ML estimates for possibly hypothetical materials (not first-principles results).

1. amorphous Mg37Sn31Zn18In14 oxide: ML-r2SCAN+rVV10 (remark: a learned potential made the glass) Young's modulus of elasticity 122 GPa
2. BaMo<sub>2</sub>Se<sub>4</sub> [Imm2, no. 44]: ML-r²SCAN predicted bandgap 0.91 eV